Estimates for ideal, clean interfaces

With ML-r2SCAN+rVV10, we obtain for Cmcm HfTe5(010) on Pnma PdSi(101) a work of separation W_sep of 0.75 J m-2.
Calculations on Nb₂C (100) on top of CrO₂ (100) with ML-r2SCAN+rVV10 yield a work of separation W_sep of 3.23 J m-2.
With ML-r2SCAN+rVV10, we obtain for Na₂HgO₂ (001) on top of CuBr (110) a work of separation W_sep of 0.21 J m-2.
With ML-r2SCAN+rVV10, we obtain for Pd₄Se (110) on top of MoC (112̄0) a work of separation W_sep of 3.9 J m-2.
Calculations on Mo₅Ge₃ (101) on top of InBO₃ (101̄1) with ML-r2SCAN+rVV10 (remark: this method failed a lab check: work of separation) yield a work of separation W_sep of 2.01 J m-2.
Calculations on Ti₃Ge (101) on top of YPd₃ (111) with ML-r2SCAN+rVV10 yield a work of separation W_sep of 3.17 J m-2.
Calculations on I4/mmm WSi2(001) on Fm-3m SrS(100) with ML-r2SCAN+rVV10 (remark: this method failed a lab check: work of separation) yield a work of separation W_sep of 0.76 J m-2.
With ML-r2SCAN+rVV10, we obtain for Ni₅Ge₃ (100) on top of CuScS₂ (112̄0) (remark: this method failed a lab check: work of separation) a work of separation W_sep of 1.9 J m-2.
With ML-r2SCAN+rVV10, we obtain for NbB (111) on top of PbZrO₃ (011) (remark: this method failed a lab check: work of separation) a work of separation W_sep of 1.89 J m-2.
Calculations on AgScO₂ (0001) on top of Sr₃V₂O₈ (0001) with ML-r2SCAN+rVV10 yield a work of separation W_sep of 1.36 J m-2.
With ML-r2SCAN+rVV10, we obtain for PtSb (101̄0) on top of V₃B₂ (201) a work of separation W_sep of 2.93 J m-2.
With ML-r2SCAN+rVV10, we obtain for R-3m RbLaO2(10-14) on Cmcm La3TaO7(001) a work of separation W_sep of 1.31 J m-2.